Surrogate-model predictions

Within surrogate r2SCAN, As migration by the interstitial mechanism in CaF2 (Fm-3m) (fluorite-type, charge -1) is found to have a hopping barrier for long-range diffusion of 0.72 eV.
Diffusing Nb interstitials carrying total charge +2 in Al2O3 (C2/m) (θ-phase) was studied in estimated HSE06, where its migration barrier equals 1.46 eV.
Within ML-estimated r2SCAN, F_W bound to a nearest-neighbour W vacancy in W (Im-3m) (bcc) is found to have a migration barrier of 1.51 eV.
Hf_int in charge state +2 in CdTe (zinc-blende) was studied in ML-predicted r2SCAN, where its migration barrier equals 1.02 eV.
Within ML-predicted r2SCAN, Ni on interstitial sites in the 0 charge state in tetragonal ZrO2 is found to have a migration barrier of 1.27 eV.
Within ML-predicted r2SCAN, Zn_C with a neighbouring V_C in rock-salt TiC is found to have a migration energy of 4.34 eV.
The 0 state of Pd atom at an interstitial site in WS2 (P63/mmc) (bulk 2H) was studied in surrogate HSE06, where its rate-limiting migration barrier equals 0.93 eV.
Arsenic migration by the interstitial mechanism in SiC (F-43m) (3C, charge -1) was studied in ML-predicted r2SCAN, where its kinetic barrier to long-range diffusion equals 1.81 eV.
Within ML-estimated HSE06, iron migration by the interstitial mechanism in GeO2 (P42/mnm) (rutile, charge +1) is found to have an activation energy for migration of 0.36 eV.
Ge_B–V_B pair [-2] in cubic BN was studied in ML-predicted HSE06, where its migration barrier equals 3.78 eV.
Interstitial vanadium diffusion in wurtzite beryllium monoxide (q = +2) was studied in estimated r2SCAN meta-GGA, where its migration barrier equals 2.01 eV.
Within surrogate HSE06, Re atom at an interstitial site with charge +3 in Hf0.5Zr0.5O2 in hafnia's polar orthorhombic form, with Hf and Zr in alternate (001) planes is found to have an activation energy for migration of 2.36 eV.